Surrogate-model predictions

* P-AuBr(001)/tetragonal MnO$_2$(100) interface: ML-estimated r2SCAN+rVV10 work of separation 0.32 J/m^2
* P42/mnm CrO2(101) on P63/mmc WS2(0001): ML-estimated r2SCAN+rVV10 (remark: this method failed a lab check: work of separation) work of separation 0.47 J/m^2
* fluorite-type PtIn$_2$(111)/cubic PdCu$_3$(111) interface: ML-estimated r2SCAN+rVV10 work of separation 2.24 J/m^2
* tetragonal TiAl(001)/AlB2-type YSi$_2$(11$\bar{2}$0) interface: ML-estimated r2SCAN+rVV10 work of separation 3.27 J/m^2